Formula	Space group	Case	Method	Remark	Result
tetragonal GeO₂ (110)	I4̄2d	from the bulk band edges	ML-r2SCAN meta-GGA	-	VBM depth below vacuum 10.00 eV
glassy Fe₀.₆₆B₀.₂₇P₀.₀₇	-	-	ML-r2SCAN meta-GGA	a learned potential made the glass	volumetric mass density 6.97 g cm⁻³